At the ML-HSE06+SOC level, the InAs₁₋ₓPₓ (x = 0.875)/In₀.₈₁₂₅Al₀.₁₂₅Ga₀.₀₆₂₅P heterojunction, coherently strained to (110)-oriented InP (remark: this method failed a lab check) shows an electron barrier from the first layer into the second of 0.14 eV. At the ML-r²SCAN level, Hf₄Co₂Sn₄Rh₃ intermetallic [P-3m1] shows a plasma frequency of 2.08 eV. At the ML-r²SCAN+rVV10 level, Na(110) on a wolframite-type MgWO₄(010) substrate (remark: this method failed a lab check) shows a work of separation of 0.57 J/m². At the ML-r²SCAN level, a RuO₂ contact to c-BN(001) shows an interface energy of -1.60 J/m². According to ML-HSE06, silicon replacing carbon (Si_C) in C₂₈H₂₂N₄ [P-1] (remark: further charges may be stable) has a transition level above valence band (0/-1) of 2.58 eV. According to ML-r²SCAN, amorphous SiO2/HfO2 with an oxide layer of 50% Sr and 50% Zr (remark: a learned potential made the glass; this method failed a lab check; the HfO2 is largely crystalline) has a threshold shift of -0.695 V. According to ML-r²SCAN+rVV10 with HSE06 band edges, CoGa(111)/AlF₃(0001) (remark: this method failed a lab check) has an electron barrier of 3.63 eV. At the ML-r²SCAN+rVV10 level, a-TaPbTiOx (Ta:Pb:Ti = 78:16:6) (remark: a learned potential made the glass) shows a Young's modulus of 76 GPa. At the ML-RPBE level, the (11-20) surface of barium monoxide [P-6m2] shows an adsorption energy of H by RPBE of 0.15 eV. According to ML-HSE06+SOC, the ZnₓCd₁₋ₓSe (x = 0.5)/In₀.₆₈₇₅Al₀.₃₁₂₅As₀.₇₅Sb₀.₂₅ heterojunction, coherently strained to (001)-oriented InAs (remark: this method failed a lab check) has an electron barrier from the first layer into the second of 0.00 eV. According to ML-HSE06, an oxygen vacancy defect (Vac_O) in cesium metaperiodate [I4₁/a] (remark: further charges may be stable) has a transition level above valence band (+1/0) of 1.21 eV. According to an ML model of a dielectric-dependent hybrid+SOC, the SrSnₓTi₁₋ₓO₃ (x = 0.5)/AgNbO₃ heterojunction, coherently strained to (001)-oriented NaTa₀.₅Sb₀.₅O₃ (remark: this method failed a lab check) has a hole barrier from the first layer into the second of -1.34 eV.